# Estimates from a network trained on simulations for possibly hypothetical materials (not calculations)

ML-r²SCAN+rVV10 predicts that K3SbS4 (potassium thioantimonate) in No. 161 has a phonon free energy at 1000 K of -428 meV per atom.